Estimates from a network trained on simulations for known or invented materials.

Au (100) deposited on Bi₂O₂S (021) by ML-r2SCAN+rVV10 with HSE06 band edges (remark: this method failed a lab check) -> Schottky barrier height for electrons -0.05 eV
HfRu (110) deposited on ScAlN₂ (100) [wurtzite (11-20)] by ML-r2SCAN+rVV10 with HSE06 band edges (remark: this method failed a lab check) -> Schottky barrier height for electrons 1.68 eV
Ti₅Te₄ (100) deposited on cubic GaN (110) by ML-r2SCAN+rVV10 with HSE06 band edges (remark: this method failed a lab check) -> Schottky barrier height for electrons 0.62 eV
Fm-3m LaTe(100) on P63mc AlN(10-10) by ML-r2SCAN+rVV10 with HSE06 band edges (remark: this method failed a lab check) -> Schottky barrier height for electrons 2.19 eV
P63/mmc Nb4AlC3(0001) on F-43m LuNiSb(110) by ML-r2SCAN+rVV10 with HSE06 band edges (remark: this method failed a lab check) -> Schottky barrier height for electrons 0.14 eV
ScB₂ (10-11) deposited on Si (100) by ML-r2SCAN+rVV10 with HSE06 band edges (remark: this method failed a lab check) -> Schottky barrier height for electrons 0.51 eV
ZrGa (010) (Cmcm) deposited on PtP₂ (100) by ML-r2SCAN+rVV10 with HSE06 band edges (remark: this method failed a lab check) -> Schottky barrier height for electrons 1.08 eV
Pt (111) deposited on BaO₂H₂ (001) by ML-r2SCAN+rVV10 with HSE06 band edges (remark: this method failed a lab check) -> Schottky barrier height for electrons 3.92 eV
Nd (0001) deposited on MgO (100), fit 2 by ML-r2SCAN+rVV10 with HSE06 band edges (remark: this method failed a lab check; 4f levels left out) -> Schottky barrier height for electrons 2.06 eV
HfIr₃ (111) deposited on CoSb₃ (110) by ML-r2SCAN+rVV10 with HSE06 band edges (remark: this method failed a lab check) -> Schottky barrier height for electrons 0.61 eV
WSi₂ (001) deposited on CaS (100) by ML-r2SCAN+rVV10 with HSE06 band edges (remark: this method failed a lab check) -> Schottky barrier height for electrons 1.13 eV
Cu₃Al (001) deposited on CaS (100) by ML-r2SCAN+rVV10 with HSE06 band edges (remark: this method failed a lab check) -> Schottky barrier height for electrons 1.06 eV
Ag (100) deposited on FeF₂ (001) by ML-r2SCAN+rVV10 with HSE06 band edges (remark: this method failed a lab check) -> Schottky barrier height for electrons 2.08 eV
Ti₂GaN (10-10) deposited on SrIn₂O₄ (100) by ML-r2SCAN+rVV10 with HSE06 band edges (remark: this method failed a lab check) -> Schottky barrier height for electrons -0.09 eV
Pm-3m TbHg(100) on Pnma Ca2Ge(001) by ML-r2SCAN+rVV10 with HSE06 band edges (remark: this method failed a lab check; 4f levels left out) -> Schottky barrier height for electrons 0.46 eV
HoS (100) deposited on PtAs₂ (100) by ML-r2SCAN+rVV10 with HSE06 band edges (remark: this method failed a lab check; 4f levels left out) -> Schottky barrier height for electrons 0.42 eV
Pd (111) deposited on BaS (100) by ML-r2SCAN+rVV10 with HSE06 band edges (remark: this method failed a lab check) -> Schottky barrier height for electrons 0.97 eV
IrSi (010) deposited on AlF₃ (10-11), fit 3 by ML-r2SCAN+rVV10 with HSE06 band edges (remark: this method failed a lab check) -> Schottky barrier height for electrons 3.74 eV
MoC (11-20) deposited on tetragonal PbTiO₃ (100) by ML-r2SCAN+rVV10 with HSE06 band edges (remark: this method failed a lab check) -> Schottky barrier height for electrons 0.50 eV
hexagonal NbN (10-10) deposited on Ba₂ZrS₄ (001) by ML-r2SCAN+rVV10 with HSE06 band edges (remark: this method failed a lab check) -> Schottky barrier height for electrons 0.13 eV
DyH₂ (111) deposited on Nb₂O₅ (100) by ML-r2SCAN+rVV10 with HSE06 band edges (remark: this method failed a lab check; 4f levels left out) -> Schottky barrier height for electrons 0.28 eV
Fd-3m LiGa(111) on P-3m1 ZnBr2(0001) by ML-r2SCAN+rVV10 with HSE06 band edges (remark: this method failed a lab check) -> Schottky barrier height for electrons 0.15 eV
LaCuO₃ (01-12) deposited on AuI (001) by ML-r2SCAN+rVV10 with HSE06 band edges (remark: this method failed a lab check) -> Schottky barrier height for electrons 1.61 eV
Ti₃B₄ (001) deposited on SrHfO₃ (010) by ML-r2SCAN+rVV10 with HSE06 band edges (remark: this method failed a lab check) -> Schottky barrier height for electrons 1.53 eV
Co₂Si (001) deposited on AgInSe₂ (110) by ML-r2SCAN+rVV10 with HSE06 band edges (remark: this method failed a lab check) -> Schottky barrier height for electrons -0.29 eV
Pm-3m TmMg(100) on R-3m ScAlCO(10-11) by ML-r2SCAN+rVV10 with HSE06 band edges (remark: this method failed a lab check; 4f levels left out) -> Schottky barrier height for electrons 0.28 eV
Cmcm YGe(111) on Fm-3m CaF2(110) by ML-r2SCAN+rVV10 with HSE06 band edges (remark: this method failed a lab check) -> Schottky barrier height for electrons 2.31 eV
Sn (110) deposited on NaYS₂ (0001) by ML-r2SCAN+rVV10 with HSE06 band edges (remark: this method failed a lab check) -> Schottky barrier height for electrons 2.19 eV
V₃Sb (111) deposited on Si (111) by ML-r2SCAN+rVV10 with HSE06 band edges (remark: this method failed a lab check) -> Schottky barrier height for electrons 0.39 eV
Pd₄Se (100) deposited on Ca₂Si (100) by ML-r2SCAN+rVV10 with HSE06 band edges (remark: this method failed a lab check) -> Schottky barrier height for electrons 0.48 eV
Fm-3m Rh(111) on I-42d CuAlTe2(110) by ML-r2SCAN+rVV10 with HSE06 band edges (remark: this method failed a lab check) -> Schottky barrier height for electrons 1.20 eV
NiSi₂ (111) deposited on La₂SiO₅ (10-1) by ML-r2SCAN+rVV10 with HSE06 band edges (remark: this method failed a lab check) -> Schottky barrier height for electrons 2.41 eV